Li vacancy in Li4ScIn3Te8 (space group P-4m2) (in the growth that favours it most) was studied in ML-r²SCAN with HSE06 band edges (remark: further charges may be stable), where its midgap formation energy equals 0.5 eV.